Rough figures, taken from calculations and perturbed at random

Within approximate HSE06, C on O's site next to Ca on Hf's site in monoclinic HfO2 [P21/c] is found to have a binding energy ((C_O-Ca_Hf)′′′ from C_O′ + Ca_Hf′′, energy cost of separating the pair) of -0.75 eV.